Machine-learning estimates, not calculations

estimated HSE06 hybrid DFT predicts that Re on Hf's site next to Te on O's site in HfO2 (Pca21) (remark: shallow levels aren't counted) has a (−1/−2) level relative to the valence band maximum of 4.85 eV.
ML-predicted HSE06 hybrid DFT gives N$_{\mathrm{i}}$–Na$_{\mathrm{C}}$ in 4H-silicon carbide (P6$_{3}$mc) (remark: shallow levels aren't counted) a (0/−1) level relative to the valence band maximum of 1.95 eV.